Machine-learned estimates follow: all values approximate what the named method would give, and none is a calculation or measurement. Some random noise has been added.

Estimated work of separation (relaxed separated slabs minus the joined interface, per unit area, with the impurity on its preferred side) for NiAl(110) deposited over Zr impurities at 4.4e14 cm⁻² on LaScO3(100) (orthorhombic perovskite structure) (remark: this method failed a lab check: a work of adhesion's change between two substrates) (ML-estimated r2SCAN+rVV10): 1.43 J/m2.
Checked the ML-estimated r2SCAN relaxed separation work for Sb(0001) on B-ended ScB2(11-21) (aluminium diboride structure) with an amount of F equivalent to 1.33 ML trapped beneath the film (remark: not checked against measurements) and got 0.12 J/m2.
Q: What is the ML-estimated r2SCAN+rVV10 film-substrate work of separation (including relaxation, with the impurity remaining on the surface where it is more stable) for the Ag(111)/tugarinovite-type MoO2(010) stack with S at 14.0 atoms per nm² between the layers (remark: this method has passed no lab check, and failed one on pairs that react)? A: 0.61 J/m².
The ML-estimated r2SCAN work of separation (relaxed, with the impurity staying on whichever surface gives the lower energy) for Rh(111) on β-gallia-type Ga2O3(100) with 7.6e14 atoms/cm² of N trapped beneath the film (remark: not checked against measurements) is 0.30 J/m².
If ML-estimated r2SCAN+rVV10 is used for the Au(001)/Si-ended CoSi(111) (FeSi structure) stack with 11.3 N atoms per square nanometre between the layers (remark: this method has passed no lab check, and failed one on pairs that react), the resulting relaxed work of separation (impurity left on the energetically preferred surface) is about 0.9 J/m².
System: Tl(0001) on Ti-ended 211 MAX-type Ti2AlC(0001) with an amount of N equivalent to 3/4 ML trapped beneath the film (remark: this method has passed no lab check, and failed one on pairs that react); functional: ML-estimated r2SCAN+rVV10; relaxed work of adhesion: about 1.2 J/m².
The work of separation after relaxation for a layer of Sn(100) on a substrate of rock salt-type TaN(001) with 6.2 atoms of O per square nanometre sandwiched between them (remark: not checked against measurements), according to ML-estimated r2SCAN, is about 0.3 J/m2.
Next is the Os(0001)/CrB-type VB(111) interface after the addition of B at an areal density of 3.8 nm^-2 (remark: not checked against measurements), where ML-estimated r2SCAN puts the work of separation (relaxed separated slabs minus the joined interface, per unit area, with the impurity on its preferred side) at about 4.78 J/m².
The entry for a layer of Ru(0001) on a substrate of Nb2O5(111) (B-type pentoxide structure) with 1/2 ML of S sandwiched between them (remark: not checked against measurements) records the ML-estimated r2SCAN work of separation (relaxed separated slabs minus the joined interface, per unit area, with the impurity on its preferred side) as about 0.1 J/m2.
This section concerns Co(0001) on La2SiO5(100) (X1 oxyorthosilicate structure) with 1/3 ML of F where the two meet (remark: this method failed a lab check: a work of adhesion's change between two substrates), whose relaxed interfacial work of separation in ML-estimated r2SCAN+rVV10 is about 0.84 J/m2.
With ML-estimated r2SCAN, the relaxed separation energy per unit area for an interface holding F at a coverage of 1.33 ML between Bi(0001) and WO3(001) (monoclinic tungsten trioxide structure) (remark: not checked against measurements) is 0.38 J/m².
